Neural-network predictions for materials that may not exist (not simulated directly).

## intermetallic Hf6Pd5Ag (space group Immm)
ML-r²SCAN results
stiffness matrix element C44: 50 GPa

## SbRh4Ir3 (space group I4/mmm)
ML-r²SCAN results
A^U: 0.29